Predictions of a model fitted to DFT for possibly hypothetical materials (not calculations):

CoHfTa2O8 in C2/m was studied in ML-r2SCAN+U (remark: without LO-TO splitting), where its highest optical phonon frequency at Γ equals 877 1/cm. NbFeO₄ in P2/c, no. 13 was studied in ML-r²SCAN (remark: without LO-TO splitting), where its highest optical phonon frequency at Γ equals 803 1/cm. Within ML-r2SCAN+U, Na2PuThMo2W2O16 in C2/c (remark: without LO-TO splitting) is found to have a highest optical phonon frequency at Γ of 924 1/cm. Within ML-r2SCANh, NbHfGaO₆ in I4̄, no. 82 (remark: without LO-TO splitting) is found to have a highest optical phonon frequency at Γ of 806 1/cm. Within ML-r2SCAN+U, Ga3Ni3Cl10F5 in Cm (remark: without LO-TO splitting) is found to have a highest optical phonon frequency at Γ of 551 1/cm. Ta₂Sr₂O₇ in Cmcm, no. 63 was studied in ML-r2SCANh (remark: without LO-TO splitting), where its highest optical phonon frequency at Γ equals 901 1/cm. Within ML-r2SCAN+U, Sn₂FeBa₃O₉ in C2/m, no. 12 (remark: without LO-TO splitting) is found to have a highest optical phonon frequency at Γ of 706 1/cm. TmBa₂₆O₂₆N in I4mm, no. 107 was studied in ML-r²SCAN (remark: without LO-TO splitting), where its highest optical phonon frequency at Γ equals 461 1/cm. Within ML-r²SCAN, Ga₂MgO₄ in R3̄, no. 148 (remark: without LO-TO splitting) is found to have a highest optical phonon frequency at Γ of 785 1/cm. Within ML-B3LYP, CaBaS₂ in Fd3̄m, no. 227 (remark: without LO-TO splitting) is found to have a highest optical phonon frequency at Γ of 259 1/cm. Within ML-r²SCAN, NbBiO₄ in I4₁/a, no. 88 (remark: without LO-TO splitting) is found to have a highest optical phonon frequency at Γ of 803 1/cm. M-SbOF was studied in ML-r2SCAN+rVV10 (remark: without LO-TO splitting), where its highest optical phonon frequency at Γ equals 716 1/cm. LaSn2 in P-3m1 was studied in ML-r²SCAN (remark: without LO-TO splitting), where its highest optical phonon frequency at Γ equals 149 1/cm. Within ML-r2SCAN+rVV10, IrN₃Cl₃ in P1̄, no. 2 (remark: without LO-TO splitting) is found to have a highest optical phonon frequency at Γ of 2442 1/cm. Within ML-HSE, V₂Bi₄O₁₁ in P1̄, no. 2 (remark: without LO-TO splitting) is found to have a highest optical phonon frequency at Γ of 947 1/cm. Within ML-r²SCAN, IrZnF₆ in P312, no. 149 (remark: without LO-TO splitting) is found to have a highest optical phonon frequency at Γ of 626 1/cm. Within ML-r²SCAN, RbBrO2Cl2 in Pna21 (remark: without LO-TO splitting) is found to have a highest optical phonon frequency at Γ of 894 1/cm. MgCl2 in I-43m was studied in ML-PBE0 (remark: without LO-TO splitting), where its highest optical phonon frequency at Γ equals 338 1/cm. Within ML-r2SCAN+U, SiP₇O₁₂ in P1, no. 1 (remark: without LO-TO splitting) is found to have a highest optical phonon frequency at Γ of 1185 1/cm. TaRbO₃ in R3̄, no. 148 was studied in ML-r²SCAN (remark: without LO-TO splitting), where its highest optical phonon frequency at Γ equals 787 1/cm. Within ML-r2SCAN+U, UCo₂O₆ in P3̄1m, no. 162 (remark: without LO-TO splitting) is found to have a highest optical phonon frequency at Γ of 743 1/cm. Within ML-r²SCAN, Ag2ZrF6 in P41 (remark: without LO-TO splitting) is found to have a highest optical phonon frequency at Γ of 552 1/cm. Al₂Ca₃P₄ in Pnma, no. 62 was studied in ML-r2SCAN+rVV10 (remark: without LO-TO splitting), where its highest optical phonon frequency at Γ equals 447 1/cm. Within ML-r²SCAN, Ga2Ge5S9 in P4/mbm (remark: without LO-TO splitting) is found to have a highest optical phonon frequency at Γ of 393 1/cm. Sn₇Al₂O₆ in Pmma, no. 51 was studied in ML-r²SCAN (remark: without LO-TO splitting), where its highest optical phonon frequency at Γ equals 768 1/cm. Within ML-r²SCAN, Nb₆SrRb₂Cl₁₈ in R3̄, no. 148 (remark: without LO-TO splitting) is found to have a highest optical phonon frequency at Γ of 369 1/cm. MoCr₄Sr₁₀P₂O₂₈ in P2₁/c, no. 14 was studied in ML-PBEsol+U (remark: without LO-TO splitting), where its highest optical phonon frequency at Γ equals 1004 1/cm. Within ML-r²SCAN, CaSr₅O₆ in C2/m, no. 12 (remark: without LO-TO splitting) is found to have a highest optical phonon frequency at Γ of 438 1/cm. Within ML-r2SCAN0, CoBa₂O₃ in C2/c, no. 15 (remark: without LO-TO splitting) is found to have a highest optical phonon frequency at Γ of 653 1/cm. Within ML-r²SCAN, AlPt₂Hf₂Sb in I4̄2d, no. 122 (remark: without LO-TO splitting) is found to have a highest optical phonon frequency at Γ of 297 1/cm. LuAsSe₃ in Pnma, no. 62 was studied in ML-r2SCAN+rVV10 (remark: without LO-TO splitting), where its highest optical phonon frequency at Γ equals 236 1/cm. Within ML-r²SCAN, NiSrF₄ in I4/mcm, no. 140 (remark: without LO-TO splitting) is found to have a highest optical phonon frequency at Γ of 497 1/cm.